Rough figures, taken from calculations and perturbed at random

Calculations on substitutional Bi complexed with an interstitial O atom in diamond-cubic Ge with approximate HSE06 hybrid DFT (remark: the host may rearrange around Bi_Ge–O_i(-1)) yield a pairing energy for (Bi_Ge–O_i)¹⁻ formed from Bi_Ge¹⁺ + O_i⁰ + 2 e⁻ (> 0 is attractive) of 0.29 eV.